Estimated by a model fitted to DFT

formula; symmetry; system; method; kinetic barrier to long-range diffusion [eV]
SiC; P63mc; interstitial Zr atom in the +1 charge state, 4H; estimated r2SCAN; 2.22